Machine-learning estimates for materials that may not exist (not first-principles results).

Within ML-r²SCAN+rVV10, a dilute substitutional F impurity (F_C) in hexagonal C (P6₃/mmc) is found to have a heat of solution ΔH_sol from the pure element of 4.60 eV. Rh in Cu at 450 K was studied in ML-r²SCAN, where its free energy of solute segregation to grain boundaries equals -0.13 eV. Within ML-HSE06 + spin-orbit coupling, Si0.375Ge0.625/Si0.96875Sn0.03125 on GaAs(110) (remark: this method failed a lab check) is found to have a VBO (first layer relative to the second layer) of 0.30 eV. Within ML-GGA-PBEsol, the (11-1) surface of Ti4Ni3Pt2 (C2/m) is found to have a surface energy σ of 2.24 J m-2. Within ML-r²SCAN+rVV10 with HSE06 band edges, the BaPd(010) [Cmcm]/PbSnO₃(100) [Pm-3m] contact (remark: this method failed a lab check) is found to have a barrier height ΦBn of -0.20 eV. Within ML-r²SCAN, non-crystalline (GeO₂)₀.₆₉(MgO)₀.₃₁ (remark: a learned potential made the glass) is found to have a formation energy of -2.32 eV/atom. A neutral Ir vacancy in Fe15SiNi12Ir (Cmc21) (Ir-rich) was studied in ML-r²SCAN, where its E_f equals 1.82 eV. a-Sc₂Zr₂O₇ on a 1L-MoS₂ substrate was studied in ML-r²SCAN with hybrid band edges (remark: a learned potential made the glass; this method failed a lab check), where its CBO (insulator relative to the semiconductor) equals 2.32 eV. Within ML-r²SCAN+U, SrCoIO6 (P312) is found to have an ε(0) of 8.8. Within ML-r²SCAN, a (110) slab of cubic In1 Ni2 U1 (Fm-3m) is found to have a workfunction of 3.58 eV. A (211) slab of tetragonal Ir1 Pd1 Ti4 (P4/mmm) was studied in ML-r²SCAN, where its surface energy σ equals 2.19 J m-2. A (100) slab of monoclinic Cu2 P4 S7 Se7 Zn2 (P2₁/c) was studied in ML-r²SCAN+U, where its ionization potential (IP) equals 5.73 eV. Within ML-r²SCAN+rVV10, titanium strontium bismuth oxide glass (Ti0.69Sr0.28Bi0.03O1.705) (remark: a learned potential made the glass) is found to have a modulus of elasticity of 90 GPa. Within ML-r²SCAN+rVV10, a (010) slab of monoclinic Ag1 Ga1 Ge2 P4 (Pc) is found to have a surface energy σ of 0.85 J m-2. The neutral Mg vacancy (V_Mg) in tetragonal ordered Mg₀.₅Cd₀.₅Ni (I4/mmm) (at the Mg-rich extreme) was studied in ML-r²SCAN, where its E_f equals 1.88 eV. Within ML-r²SCAN+rVV10, non-crystalline Si₀.₅₄Al₀.₃₄B₀.₁₂O₁.₅₆₆N₀.₁₃₆ (remark: a learned potential made the glass) is found to have a modulus of elasticity of 86 GPa.